Machine-learning estimates, not calculations

Pnma CuSbS2(001) on P63/m Si3N4(10-10) was studied in ML-predicted r²SCAN+rVV10, where its ideal work of separation equals 1.41 J m-2.
Within ML-predicted r²SCAN+rVV10, Li(110)/BaPdS₂(110) (remark: this method failed a lab check: work of separation) is found to have an ideal work of separation of 1.67 J m-2.